These calculated values have been blurred a little, so none is exact

diamond, Al_C-Be_C pair; approximate HSE06; thermodynamic charge transition level (+1/0) from the valence band: 0.63 eV